# ML estimates for real and hypothetical materials

Compound, Space group, Case, Theory, Remark, Result
NiAu2Sb6, P-31m, -, ML-r²SCAN+rVV10, -, K0 86 GPa
ZrNCl monolayer/CoSi2(110) interface, -, -, ML-r²SCAN+rVV10, -, unrelaxed W_sep 0.3 J/m^2
RaV8O21, P-1, (001) face, ML-DFT-r2SCAN, -, specific surface energy 0.3 J/m^2
Rb2RaSiS4, Fddd, -, ML-r²SCAN+rVV10, -, enthalpy of formation -1.6 eV per atom
La6MoO12, R-3, "(0001) face, from the bulk band edges", ML-DFT-HSE06, -, ionization potential 6.4 eV
monolayer ZrS3 on V(110), -, -, ML-r²SCAN+rVV10 with HSE06 band edges, this method failed a lab check, n-type Schottky barrier height 0.0 eV
LaAl0.75Sc0.25O3/BaHf0.25Ti0.75O3 heterojunction on a (001) PrScO3 substrate, -, -, an ML model of a dielectric-dependent hybrid + spin-orbit coupling, this method failed a lab check, valence-band edge of LaAl0.75Sc0.25O3 above that of BaHf0.25Ti0.75O3 0.0 eV
Cr2SiOSe4, P-1, "neutral point defect v_O, O-rich limit", ML-DFT-r2SCAN, -, E_f 4.5 eV
Ir2FeBi, I4/mmm, "Ir vacancy (v_Ir) diffusion, path: the easiest", ML-r²SCAN on a learned potential's paths, -, E_mig 2.0 eV
"amorphous Te-Se-Zr (37 at.% Se and 22 at.% Zr, balance Te)", -, -, ML-r²SCAN+rVV10, a learned potential made the glass, density (d) 5.2 g/cm3
InAs0.4375P0.5625/In0.125Al0.875Sb on In0.1875Ga0.8125Sb(001), -, -, ML-HSE06 + spin-orbit coupling, this method failed a lab check, conduction-band edge of In0.125Al0.875Sb above that of InAs0.4375P0.5625 1.2 eV
MoTe2 monolayer/Zr(10-10) interface, -, -, ML-r²SCAN+rVV10 with HSE06 band edges, this method failed a lab check, n-type Schottky barrier height 0.7 eV
K2BaO3, Cmcm, -, ML-r²SCAN+rVV10, -, predicted VBM–CBM gap 2.4 eV
AgLiTe, P4/nmm, (001) surface, ML-r²SCAN+rVV10, -, ionization potential 4.6 eV
Ni3PtO2(BO3)2, C2/m, -, ML-r²SCAN+U, -, CBM effective mass 8 mₑ
amorphous Si66Al34 oxynitride with 27% N, -, -, ML-DFT-r2SCAN, a learned potential made the glass, static k value 6.5
CdMgSe (Cd content 12.5%)/CdSe heterojunction on a (001) GaSb substrate, -, -, ML-HSE06 + spin-orbit coupling, this method failed a lab check, conduction-band edge of CdSe above that of Cd0.125Mg0.875Se -1.1 eV
Ti2GeH, P63/mmc, -, ML-DFT-r2SCAN, -, predicted VBM–CBM gap 0.0 eV
MgV8O20, Pm, -, ML-r²SCAN+U, -, K0 60 GPa
amorphous Si52N42C6 at 2.501 g/cm³, -, -, ML-r²SCAN+rVV10, a learned potential made the glass, per-atom formation energy -0.6 eV per atom
InBi3Cr4O12, Pm, -, ML-r²SCAN+U, -, CBM effective mass 1.0 mₑ
amorphous Ta66Pb29Zr5 oxide, -, -, ML-r²SCAN with HSE06's shift, a learned potential made the glass; this method failed a lab check, predicted Tauc band gap 4.3 eV
ZnMgSe (Zn content 18.75%)/In0.625Ga0.375As0.875P0.125 heterojunction on a (001) InP substrate, -, -, ML-HSE06 + spin-orbit coupling, this method failed a lab check, conduction-band edge of In0.625Ga0.375As0.875P0.125 above that of Zn0.1875Mg0.8125Se -1.0 eV
amorphous Sb34Te34S27Se5, -, -, ML-r²SCAN+rVV10, a learned potential made the glass, per-atom formation energy -0.1 eV per atom